Ag$_2$CuSnO$_4$ in I-42m, No. 121, neutral vacancy on the Ag sublattice (VAg), Ag-rich chemical potentials
functional: ML-r2SCAN+rVV10
formation energy: 0.74 eV

Ca3Ir3Ga in Cmcm
functional: ML-r2SCAN
plasma frequency: 2.87 eV